Rough figures, taken from calculations and perturbed at random.

Approximate r²SCAN+rVV10 with HSE06 band edges | the WSe2 (0001)/CuBS2 (110) heterojunction | valence band discontinuity ΔEv (positive if higher in the film) | 1.20 eV
Going by approximate r²SCAN+rVV10 with HSE06 band edges, the valence band discontinuity ΔEv (positive if higher in the film) for the MgAl2O4 (100)/CaSe (100) heterojunction should be about -2.62 eV.
Approximate r²SCAN+rVV10 with HSE06 band edges predicts the valence band discontinuity ΔEv (positive if higher in the film) for the LaBO3 (011)/NiPS3 (001) heterojunction to be 0.36 eV.
Here the valence band discontinuity ΔEv (positive if higher in the film) for R-3m Bi2Se3(0001) on Cmcm CaSO4(100) is given by approximate r²SCAN+rVV10 with HSE06 band edges as about 2.39 eV.
Note on the CdSnP2 (100)/BaCu2O2 (001) heterojunction: valence band discontinuity ΔEv (positive if higher in the film) with approximate r²SCAN+rVV10 with HSE06 band edges is 0.44 eV.
Question: For the SiSe2 (010)/Te (10-10) heterojunction, what is the valence band discontinuity ΔEv (positive if higher in the film) in approximate r²SCAN+rVV10 with HSE06 band edges? Answer: -1.81 eV.
The approximate r²SCAN+rVV10 with HSE06 band edges value of the valence band discontinuity ΔEv (positive if higher in the film) for R-3m CuAlO2(01-12) on R3m InSe(0001) is about -0.13 eV.
We report the approximate r²SCAN+rVV10 with HSE06 band edges valence band discontinuity ΔEv (positive if higher in the film) for I-43d Bi4Ge3O12(100) on P-31m Li2ZrF6(10-10) as about 2.90 eV.
The approximate r²SCAN+rVV10 with HSE06 band edges prediction for the valence band discontinuity ΔEv (positive if higher in the film) of Fm-3m Cs2ZrCl6(100) on I4/mmm Sr4P2O(001) is about -3.47 eV.
Turning to the AlAs (100)/Pb2ZrTiO6 (110) [perovskite (100)] heterojunction, the approximate r²SCAN+rVV10 with HSE06 band edges valence band discontinuity ΔEv (positive if higher in the film) amounts to about 2.37 eV.
With the approximate r²SCAN+rVV10 with HSE06 band edges functional, the valence band discontinuity ΔEv (positive if higher in the film) for Cmcm Ta3N5(110) on Cmc21 Bi2GeO5(100) works out to 1.27 eV.
The valence band discontinuity ΔEv (positive if higher in the film) for the Se (10-10)/BaSnO3 (100) heterojunction, according to approximate r²SCAN+rVV10 with HSE06 band edges, is 1.0 eV.
The approximate r²SCAN+rVV10 with HSE06 band edges valence band discontinuity ΔEv (positive if higher in the film) for the CaF2 (111)/Zn2V2O7 (110) heterojunction is about -2.1 eV.
In the case of the rhombohedral GeTe (11-20)/CuInO2 (01-12) heterojunction, the valence band discontinuity ΔEv (positive if higher in the film) from approximate r²SCAN+rVV10 with HSE06 band edges is about 1.52 eV.
Going by approximate r²SCAN+rVV10 with HSE06 band edges, the valence band discontinuity ΔEv (positive if higher in the film) for R-3m Bi2Te2Se(0001) on P3121 Te(10-10) should be about -0.20 eV.
For the valence band discontinuity ΔEv (positive if higher in the film) of the Ca3PN (110)/CaF2 (110) heterojunction, approximate r²SCAN+rVV10 with HSE06 band edges yields about 7.12 eV.
Within approximate r²SCAN+rVV10 with HSE06 band edges, the valence band discontinuity ΔEv (positive if higher in the film) for P42/mnm SnO2(101) on Pnma TlAgTe(101) comes to about -2.9 eV.
